# A fitted model's guesses for materials that may not exist (not first-principles results)

- BeSiAsP (space group Cc), Nb on Si's site: ML-r2SCAN with HSE06 band edges (remark: further charges may be stable) donor ionization energy (+1/0) 1.28 eV
- Cu₂HgGeS₄ (space group Pmn2₁), Mg incorporated on the Cu sublattice (Mg_Cu): ML-r2SCAN with HSE06 band edges (remark: further charges may be stable) donor ionization energy (+1/0) 0.00 eV
- IrPS (space group P2₁3), missing S atom (v_S): ML-HSE06 (remark: further charges may be stable) donor ionization energy (+1/0) 1.76 eV
- Ca2ThSi8O20 (space group I422), Dy on Ca's site: ML-r2SCAN with HSE06 band edges (remark: further charges may be stable; 4f levels left out) donor ionization energy (+1/0) 0.76 eV
- K₂Mg₄TiF₁₄ (space group C2/m), missing F atom (v_F): ML-HSE06 (remark: further charges may be stable) donor ionization energy (+1/0) 1.85 eV
- Ga₂SnS (space group I-42d), Mg incorporated on the Ga sublattice (Mg_Ga): ML-DD-RSH-CAM (remark: further charges may be stable) donor ionization energy (+1/0) 0.82 eV
- Au₃ScO₆ (space group P-1), Mn incorporated on the Sc sublattice (Mn_Sc): ML-HSE06 (remark: further charges may be stable) donor ionization energy (+1/0) 2.08 eV
- CaC₂ (space group I4/mmm), N incorporated on the C sublattice (N_C): ML-DD-RSH-CAM (remark: further charges may be stable) donor ionization energy (+1/0) 0.29 eV
- CdBeSe₂ (space group I-42d), Se-on-Be antisite (Se_Be): ML-r2SCAN+rVV10 with HSE06 band edges (remark: further charges may be stable) donor ionization energy (+1/0) 2.08 eV
- Ca4Bi2O (space group I4/mmm), F on O's site: ML-HSE06 (remark: further charges may be stable) donor ionization energy (+1/0) 0.03 eV
- Sr₂YSbO₆ (space group P2₁/c), F incorporated on the O sublattice (F_O): ML-DD-RSH-CAM (remark: further charges may be stable) donor ionization energy (+1/0) 1.92 eV
- Bi₇Nb₃O₁₈ (space group P1), Cr incorporated on the Nb sublattice (Cr_Nb): ML-HSE06 (remark: further charges may be stable) donor ionization energy (+1/0) 2.56 eV
- InAlN₂ (space group Pmc2₁), vanadium incorporated on the Al sublattice: ML-r2SCAN with HSE06 band edges (remark: further charges may be stable) donor ionization energy (+1/0) 0.55 eV
- Ga₃AlP₄ (space group P-43m), Ti incorporated on the Al sublattice (Ti_Al): ML-HSE06 (remark: further charges may be stable) donor ionization energy (+1/0) 1.37 eV
- Ag₂GeO₃ (space group P2₁2₁2₁), native Ag interstitial (Agᵢ): ML-r2SCAN with HSE06 band edges (remark: further charges may be stable) donor ionization energy (+1/0) 0.07 eV
- BaSr₂O₃ (space group P-3m1), La incorporated on the Sr sublattice (La_Sr): ML-DD-RSH-CAM (remark: further charges may be stable) donor ionization energy (+1/0) 0.30 eV
- Ba₅V₃O₁₂F (space group P6₃/m), missing F atom (Va_F): ML-HSE06 (remark: further charges may be stable) donor ionization energy (+1/0) 1.52 eV
- La₂MgZnTe₅ (space group Cmc2₁), Mn incorporated on the Mg sublattice (Mn_Mg): ML-r2SCAN+rVV10 with HSE06 band edges (remark: further charges may be stable) donor ionization energy (+1/0) 1.40 eV
- Sr₆ScIn(BO₃)₆ (space group R-3), missing B atom (v_B): ML-r2SCAN with HSE06 band edges (remark: further charges may be stable) donor ionization energy (+1/0) 4.52 eV
- ZrSe₃ (space group P2₁/m), F incorporated on the Se sublattice (F_Se): ML-HSE06 (remark: further charges may be stable) donor ionization energy (+1/0) 0.02 eV
- RbCuZnS₂ (space group Cmme), Sr incorporated on the Cu sublattice (Sr_Cu): ML-r2SCAN with HSE06 band edges (remark: further charges may be stable) donor ionization energy (+1/0) 0.49 eV
- Zn₂GeO₄ (space group P4₁22), H at an interstitial site (Hᵢ): ML-HSE06 (remark: further charges may be stable) donor ionization energy (+1/0) 0.00 eV
- PtF₄ (space group Fdd2), native F interstitial (Fᵢ): ML-HSE06 (remark: further charges may be stable) donor ionization energy (+1/0) 3.01 eV
- Mg₂Cd₂Ag₈Se₃S₂ (space group Cm), F incorporated on the S sublattice (F_S): ML-HSE06 (remark: further charges may be stable) donor ionization energy (+1/0) 0.07 eV
- PtS (space group P4₂/m), H at an interstitial site (Hᵢ): ML-HSE06 (remark: further charges may be stable) donor ionization energy (+1/0) 0.04 eV
- Sr₅Ge₃O₁₁ (space group P6₃/m), La incorporated on the Sr sublattice (La_Sr): ML-DD-RSH-CAM (remark: further charges may be stable) donor ionization energy (+1/0) 0.92 eV
- CrMoSe₄ (space group P-6m2), Se-on-Cr antisite (Se_Cr): ML-HSE06 (remark: further charges may be stable) donor ionization energy (+1/0) 0.82 eV
- CuInSe₂ (space group I-42d), Ga at an interstitial site (Gaᵢ): ML-HSE06 (remark: further charges may be stable) donor ionization energy (+1/0) 0.00 eV
- Tm₂Hf₂O₇ (space group Fd-3m), Hf-on-Tm antisite (Hf_Tm): ML-DD-RSH-CAM (remark: further charges may be stable; 4f levels left out) donor ionization energy (+1/0) 1.06 eV
- Mg2(NO3)(OH)3 (space group P-62m), interstitial O: ML-HSE06 (remark: further charges may be stable) donor ionization energy (+1/0) 4.03 eV
- Zn₂WO₄ (space group C2/c), Al incorporated on the Zn sublattice (Al_Zn): ML-r2SCAN with HSE06 band edges (remark: further charges may be stable) donor ionization energy (+1/0) 0.71 eV
- Ca₂AgBiS₄ (space group Fmm2), Sr incorporated on the Ag sublattice (Sr_Ag): ML-HSE06 (remark: further charges may be stable) donor ionization energy (+1/0) 0.00 eV